Machine-learning estimates, not calculations

crystal & functional & remark & interfacial work of separation [J m⁻²] \\
\hline
A15 Nb$_3$Au (100) on bcc W (110) & ML-predicted r2SCAN+rVV10 & - & 5.1 \\
tetragonal NbP (001) on TiSi2-type RuAl$_2$ (001) & ML-predicted r2SCAN+rVV10 & this method failed a lab check: work of separation & 3.9 \\